Values estimated by a neural network:

Formula & Space group & Case & Functional & Median free path (heat carriers) [nm] \\
\hline
rhombohedral K$_{3}$Al$_{2}$Cd$_{5}$Ge$_{2}$As$_{9}$ & R$\bar{3}$, #148 & at 300 kelvin & ML-r2SCAN+rVV10 & 30.7 \\
Ca3Mg2CdAsN3 & P212121 & at 300 K & ML-r²SCAN & 41 \\
orthorhombic Mg(SH)F & Pnma, #62 & at 300 kelvin & ML-r²SCAN & 13.1 \\
Mg7MnSi2Ag4S14 & P21 & at 300 K & ML-r²SCAN & 40 \\